Estimates, from a fitted model

ML-estimated energy gap [eV]:
Zn0.95Ni0.05H4Cl2O2 = 5.43
CdAs₀.₀₁Sb₀.₉₉ = 0.46
Bi₂Cs₂I₈PdTe₂ = 0.98
Sr₂FeMgO₆ (I4/m, #87) = 0.89
Ba3NdSe7 = 1.81
SrIrS₃ = 1.07
Ta₂NaPSe₁₀ = 1.44
La₆Al₂SnO₁₄ (P3, #143) = 5.14
Cu₀.₁₅Bi₁.₉Ga₀.₁Se₃ = 0.71
Na₀.₇₅Li₀.₂₅GaGe₂Se₆ = 2.47
Na₃Al₀.₀₈B₀.₉₂N₂ = 2.69
Ti₂AgBiSeS₅ = 0.73
Ge₀.₆₈Sn₀.₃₂O₂ = 4.13
S₀.₉₁Sr₀.₀₉ScO₃ (R3c, #161) = 5.18
BaFe₂Si₂O₈ = 2.73
Dy₀.₇₂₈Ir₀.₁₈₂Se₂ = 0.80